Estimated by a model fitted to DFT

## 4H-SiC (P63mc), Ga on Si's site next to Na on C's site
surrogate DFT-HSE06 results
E_bind for neutral pair from neutral constituents (isolated defects minus complex): 2.25 eV